Machine-learning estimates for known or invented materials:

Fm-3m PbSe(100) on F-43m CdTe(110) by ML-r²SCAN+rVV10 with HSE06 band edges => hole barrier from the film into the substrate 0.44 eV
amorphous SiO<sub>2</sub>/HfO<sub>2</sub> with a mixed-oxide dipole layer (50% Rb, 50% Tc) by ML-DFT (r2SCAN) (remark: a learned potential made the glass; this method failed a lab check; the HfO2 is largely crystalline) => V<sub>th</sub> shift -1.208 V
Mo<sub>2</sub>Zr<sub>16</sub>C<sub>11</sub> (space group R32) by ML-DFT (r2SCAN) => average linear thermal expansion coefficient at 300 K 5.3 ×10⁻⁶ K⁻¹
K2CaZn2Se4 (space group C2/m) by ML-r²SCAN and r²SCAN+rVV10 => optical dielectric constant 4.80
cubic TiN (100) on a rhombohedral Th<sub>3</sub>N<sub>4</sub> (0001) substrate by ML-r²SCAN+rVV10 with HSE06 band edges (remark: this method failed a lab check) => Schottky barrier Φ<sub>n</sub> 0.46 eV
Sn<sub>22</sub>ZnSc<sub>4</sub>Sb<sub>5</sub>As<sub>8</sub> (space group Cm) by ML-hybrid DFT (HSE06) => estimated bandgap energy 0.00 eV
cubic HoAs (100) on a cubic Ca (100) substrate by ML-r²SCAN+rVV10 (remark: this method failed a lab check) => ideal work of separation 1.11 J/m²
interface of Al<sub>x</sub>Ga<sub>1−x</sub>N (x = 0.5625) with In<sub>0.125</sub>Al<sub>0.125</sub>Ga<sub>0.75</sub>N, strained to ZnO (10−10) by ML-HSE06 with spin–orbit coupling (remark: this method failed a lab check) => hole barrier from the first layer into the second layer -0.31 eV
HfGeO4 (space group I41/a) by ML-DFT (r2SCAN) => bulk modulus B<sub>0</sub> 239 GPa
Cu<sub>4</sub>Fe<sub>8</sub>Sc<sub>6</sub>La<sub>3</sub> (space group I4/mmm) by ML-DFT (r2SCAN) => shear elastic modulus 27.9 GPa
RbMgCuHgTe5 (space group P-1), neutral Te vacancy, Te-rich by ML-DFT (r2SCAN) => formation energy 0.57 eV
non-crystalline silicon yttrium aluminum oxynitride (Y/(Si+Y+Al) = 0.09, Al/(Si+Y+Al) = 0.07, N/(N+O) = 0.14) by ML-DFT (r2SCAN) (remark: a learned potential made the glass) => estimated electronic band gap taking tail states into account 3.95 eV
TlAgTcBr6 (space group P312) by ML-r²SCAN+rVV10 => hole mass 1.80 m_0
orthorhombic Pd<sub>2</sub>B (101) on a hexagonal MoTe<sub>2</sub> (0001) substrate by ML-r²SCAN+rVV10 (remark: this method failed a lab check) => ideal work of separation 0.94 J/m²
CaTiTeO6 (space group P312), Al on Ti's site by ML-hybrid DFT (HSE06) (remark: further charges may be stable) => charge-state transition level (0/-) referenced to the VBM 1.00 eV
amorphous SiO2/HfO2 with an oxide layer of 50% Ce and 50% Ga by ML-DFT (r2SCAN) (remark: a learned potential made the glass; this method failed a lab check; the HfO2 is largely crystalline) => V<sub>th</sub> shift -0.279 V
Ni<sub>5</sub>Nb<sub>3</sub>Sb<sub>5</sub> (space group C2), (001) slab, from the bulk band edges by ML-r²SCAN+rVV10 => valence band maximum below the vacuum level 4.71 eV
Sc6Mg5Ge (space group Cmmm) by ML-r²SCAN+rVV10 => estimated bandgap energy 0.00 eV
Nb<sub>8</sub>Ta<sub>3</sub>TiB<sub>8</sub>C<sub>4</sub> (space group Cmmm) by ML-DFT (PBEsol) => bulk modulus B<sub>0</sub> 290 GPa
Mg<sub>7</sub>LiB<sub>16</sub> (space group P6/mmm) by ML-DFT (r2SCAN) => intraband plasma frequency 5.22 eV
CuHoS<sub>2</sub> (space group Pnma), Mg substitutional on Cu (MgCu) by ML-hybrid DFT (HSE06) (remark: further charges may be stable; 4f levels left out) => charge-state transition level (+/0) referenced to the VBM 2.63 eV
AgCuMgY (space group F-43m) by ML-DFT (r2SCAN) => shear elastic modulus 25.9 GPa
Ta<sub>2</sub>NiO<sub>6</sub> (space group Pnma), vacancy-mediated Ni self-diffusion, ion charge: 2, path: the easiest by ML-r²SCAN on a learned potential's paths => diffusion energy barrier 2.38 eV
Si/In0.5Ga0.5P on ZnSe0.75Te0.25(110) by ML-HSE06 with spin–orbit coupling (remark: this method failed a lab check) => electron barrier from the first layer into the second layer 0.46 eV
Ti7IrO16 (space group Immm), (110) surface by ML-DFT (r2SCAN) => vacuum work function 6.14 eV
h-BN monolayer in contact with TiS<sub>2</sub> by ML-r²SCAN+rVV10 => unrelaxed W<sub>sep</sub> 0.27 J/m²
Sc (space group P6<sub>3</sub>/mmc), dilute Ga dopant by ML-DFT (r2SCAN) => solution enthalpy referenced to the pure solute element -1.26 eV
Zn0.0625Cd0.9375S/In0.6875Ga0.3125As0.1875Sb0.8125 on InP(001) by ML-HSE06 with spin–orbit coupling (remark: this method failed a lab check) => electron barrier from the first layer into the second layer 0.25 eV
TiNiO<sub>3</sub> (space group R3c) by ML-hybrid DFT (HSE06) => optical dielectric constant 5.33
interface of Si<sub>1−x</sub>Ge<sub>x</sub> (x = 0.96875) with MgS<sub>0.75</sub>Se<sub>0.125</sub>Te<sub>0.125</sub>, strained to GaAs (110) by ML-HSE06 with spin–orbit coupling (remark: this method failed a lab check) => hole barrier from the first layer into the second layer 2.19 eV
crystalline Mo<sub>3</sub>YN<sub>4</sub>/Al<sub>2</sub>O<sub>3</sub> interface, with 7 O/nm² at the interface by ML-DFT (r2SCAN) (remark: a learned potential made the glass) => rigid work of separation 3.22 J/m²
Ag2As (space group P4/nmm) by ML-DFT (r2SCAN) => bulk resistivity at room temperature 20.4 uOhm cm